Surrogate-model predictions

* YGe(010)/ZnF$_2$(101) junction: estimated r2SCAN+rVV10 (remark: this method failed a lab check: work of separation) work of separation 1.7 J/m²
* fcc Co(111)/hexagonal ZnS(0001)B junction: estimated r2SCAN+rVV10 (remark: this method failed a lab check: work of separation) work of separation 2.1 J/m²
* CoSi(100)/CoAsS(100) junction: estimated r2SCAN+rVV10 (remark: this method failed a lab check: work of separation) work of separation 1.7 J/m²
* Pt$_2$Si$_3$(10-10)/tetragonal YSi$_2$(001) junction: estimated r2SCAN+rVV10 work of separation 2.1 J/m²
* HfMo$_2$(100)/LaMg$_3$(100) junction: estimated r2SCAN+rVV10 work of separation 3.4 J/m²
* P63/mmc Ti2AlC(0001) on Pm-3m YZn(100): estimated r2SCAN+rVV10 work of separation 3.5 J/m²
* Nb$_3$Ge(100)/CsCuO(100) junction: estimated r2SCAN+rVV10 (remark: this method failed a lab check: work of separation) work of separation 1.5 J/m²
* CaO(100)/CuCl(100) junction: estimated r2SCAN+rVV10 work of separation 0.6 J/m²
* V$_2$AlC(0001)/YAlO$_3$(100) junction: estimated r2SCAN+rVV10 (remark: this method failed a lab check: work of separation) work of separation 2.3 J/m²
* ScB$_2$(11-20)/HfB$_{12}$(100) junction: estimated r2SCAN+rVV10 work of separation 4.7 J/m²
* Nb$_4$AlC$_3$(0001)/CaMoO$_4$(101) junction: estimated r2SCAN+rVV10 (remark: this method failed a lab check: work of separation) work of separation 1.7 J/m²
* Cr(110)/SnO$_2$(101) junction: estimated r2SCAN+rVV10 (remark: this method failed a lab check: work of separation) work of separation 4.2 J/m²
* YB$_4$(100)/Ti$_2$AlC(0001) junction: estimated r2SCAN+rVV10 work of separation 3.1 J/m²
* Sn(110)/CaGa$_2$As$_2$(10-14) junction: estimated r2SCAN+rVV10 (remark: this method failed a lab check: work of separation) work of separation 0.8 J/m²
* W$_2$C(111)/Mo$_3$Si(100) junction: estimated r2SCAN+rVV10 work of separation 4.9 J/m²
* Au(100)/Nb$_3$Pt(100) junction: estimated r2SCAN+rVV10 work of separation 3.8 J/m²
* hexagonal BaNiO3(11-20) with a trigonal CdAs2O6(10-10) overlayer: estimated r2SCAN+rVV10 work of separation 1.2 J/m²
* CaTi$_2$O$_4$(001)/Ca$_2$Si(001) junction: estimated r2SCAN+rVV10 (remark: this method failed a lab check: work of separation) work of separation 1.3 J/m²
* ZnSe(110)/Rb$_2$TeCl$_6$(110) junction: estimated r2SCAN+rVV10 work of separation 0.3 J/m²
* CaCd$_2$As$_2$(0001)/Rb$_2$P$_3$(111) junction: estimated r2SCAN+rVV10 work of separation 0.5 J/m²
* I4/mcm Zr2Ni(110) on P-3m1 ZrTe2(0001): estimated r2SCAN+rVV10 work of separation 1.9 J/m²
* Rh(001) bonded to CoSi(001): estimated r2SCAN+rVV10 (remark: this method has passed no lab check, and failed one on pairs that react) work of separation 4.4 J/m²
* P63/mmc Ti2InN(0001) on P2/c Lu2WO6(101): estimated r2SCAN+rVV10 (remark: this method failed a lab check: work of separation) work of separation 3.3 J/m²
* ThN(111)/YB$_6$(111) junction: estimated r2SCAN+rVV10 work of separation 3 J/m²
* I4/mcm Zr2Si(001) on P4/ncc Sr3SiO5(101): estimated r2SCAN+rVV10 (remark: this method failed a lab check: work of separation) work of separation 1.8 J/m²
* TaNi$_3$(100)/Ta$_2$Ni(110) junction: estimated r2SCAN+rVV10 work of separation 5.8 J/m²
* Ni$_3$P(110)/ErMg(110) junction: estimated r2SCAN+rVV10 work of separation 3.2 J/m²
* TaSe$_3$(001)/NbTe$_4$(100) junction: estimated r2SCAN+rVV10 work of separation 0.3 J/m²
* P4/mmm CoPt(101) on P6/mmm HfB2(0001): estimated r2SCAN+rVV10 work of separation 5.3 J/m²
* Ir(100)/Hf(10-10) junction: estimated r2SCAN+rVV10 work of separation 6.7 J/m²
* CuPd(110) bonded to CoSi(110): estimated r2SCAN+rVV10 (remark: this method has passed no lab check, and failed one on pairs that react) work of separation 3.6 J/m²
* NiSi$_3$P$_4$(100)/CdP$_2$(010) junction: estimated r2SCAN+rVV10 work of separation 1.3 J/m²